{"formula": "VRu7", "sg": "Fmm2", "case": "(013) face", "xc": "ML-r2SCAN meta-GGA", "surface energy γ [J m⁻²]": 2.9}